ML estimates for possibly hypothetical materials (not calculations)

ML-r²SCAN+rVV10 gives Rb2Te2 (P63/mmc) an estimated electronic band gap of 0.9 eV.